Estimates, from a fitted model

# ML-estimated a lattice parameter [ångströms]; ML-estimated bulk modulus B [GPa]; ML-estimated shear modulus [GPa]; ML-estimated melting point [K]
hexagonal Cu2EuBa3O9 [P6_3/mmc] = 5.34 100 43.9 1500
KScTe2 [R-3m] = 4.27 32 20.0 1500
YbIrSn [P-62c] = 8.0 130 44.6 1800
tetragonal CaCo0.369Ni0.771Zr0.8As2 [I4/mmm] = 4.04 77 40.3 1500
Gd2AlSi2 [P4/mbm] = 6.9 80 56 1700
hexagonal Cd3I [P6_3/mmc] = 5.51 29 10.0 650
cubic GdRh3C0.69B0.31 [Pm-3m] = 4.17 190 72 1800
tetragonal SmMn2Ge1.9Si0.1 [I4/mmm] = 4.07 90 58 1600